OsTi₂Sr₂KO₉ in P3̄m1, #164 by ML-r²SCAN+U => me* 0.72 mₑ
(001)-oriented BiAl₂Pd₃Ir surface in P4/nmm, #129 by ML-r²SCAN => specific surface energy 0.19 J/m2
Co(0001) on MgF2(110) (rutile structure) by ML-r²SCAN+rVV10 (remark: this method failed a lab check) => ideal work of separation 0.61 J/m2
PbMgO₃ in R3c, #161, Pb vacancy (VPb) by ML-HSE (remark: further charges may be stable) => ε(+1/0) − Ev 1.66 eV
largely disordered AlLu on an a-ZrO₂ substrate by ML-r²SCAN (remark: a learned potential made the glass; this method failed a lab check) => effective work function 3.54 eV
Ca₂ZnAs₂Rh₈ in P4mm, #99 by ML-r²SCAN => incompressibility 147 GPa
Pnma NiSi(001) on Fm-3m LiCl(100) by ML-r²SCAN+rVV10 with HSE06 band edges (remark: this method failed a lab check) => Schottky barrier height for electrons 3.64 eV
Ta₉MgBa₇O₃₁ in P2₁/c, #14 by ML-HSE => estimated bandgap energy 0.00 eV
gallium arsenide/Al₀.₃₇₅Ga₀.₆₂₅As₀.₅P₀.₅, coherently strained to (110)-oriented ZnS₀.₇₅Se₀.₂₅ by ML-HSE06 with spin–orbit coupling (remark: this method failed a lab check) => valence band offset (GaAs relative to Al₀.₃₇₅Ga₀.₆₂₅As₀.₅P₀.₅) 0.57 eV
amorphous Ge16Te84 by an ML model of a learned potential => volumetric mass density 5.47 g cm⁻³
Sr-ended strontium hafnate (010) covered by iron(110) by ML-r²SCAN+rVV10 with HSE06 band edges => Schottky barrier height for electrons 1.94 eV
Al₂La₅Ca₄Si₇ in P4/mmm, #123 by ML-r²SCAN => modulus of rigidity 40.2 GPa